compound; symmetry; theory; cohesive energy [eV/atom]
AuIrTi6; Pm-3; ML-r2SCAN; 5.37
Pt3Mo4Al9Ta2Hf3; P4/m; ML-r2SCAN; 5.73
InRu2B; P2_1; ML-r2SCAN; 5.47
Cr12SiNi28Pt7; P-42m; ML-r2SCAN; 4.61
Ga8Ta21Pa3Zr16; R-3m; ML-r2SCAN; 6.45
Al2BeGeAs4; Pc; ML-r2SCAN; 3.70
Al4Ti; P2_1/m; ML-r2SCAN; 4.06
H19C11N7O5; P-1; ML-r²SCAN+rVV10; 4.55
IrSr; P6_3/mmc; ML-r²SCAN+rVV10; 5.03
ordered K0.75Na0.25Cl2; P4; ML-r²SCAN+rVV10; 2.73
HfLiON; I4_1md; ML-r²SCAN+rVV10; 6.44
Au7Pt16Bi8Ga8La; I-4m2; ML-r2SCAN; 4.42
O5Zn2Ge; I4/mcm; ML-r2SCAN; 3.99
AlMgRh2Ga2; P-3m1; ML-r2SCAN; 4.28
CrIr; I4/mmm; ML-r2SCAN; 5.48
Rh2In3; P-3m1; ML-r2SCAN; 4.08
RuS2F2; P4_12_12; ML-r2SCAN; 4.04
NpOCl2; Immm; ML-r²SCAN+rVV10; 5.31
Lu3CdC2; R3; ML-r2SCAN; 5.42
Zr2Nb3Ti; R-3m; ML-r2SCAN; 5.89
Mo2Co3Ir3; Pm; ML-r²SCAN+rVV10; 6.28
Nb4Rb6Ge2Cl4O15; R-3c; ML-r²SCAN+rVV10; 5.26
CdLaH5; Imm2; ML-r2SCAN; 2.70
LiPd8S2; Cm; ML-r2SCAN; 3.96
Ta4B8Sb5MoPb2; Fmm2; ML-r2SCAN; 5.55
Li4SnTe4; I-42m; ML-r²SCAN+rVV10; 3.04
Zn3Pt4Sr2Ge; P-4m2; ML-r2SCAN; 4.22
Tc3ScRa4O12; C2/m; ML-r2SCAN; 5.70
Pt5Hf2Sc; Pbam; ML-r2SCAN; 6.88
Y5Si3O12As; P2_1/m; ML-r2SCAN; 6.81
Zn4PtPd; C2/m; ML-r2SCAN; 3.07
Nb12ZnSbC2; P-31c; ML-r2SCAN; 6.28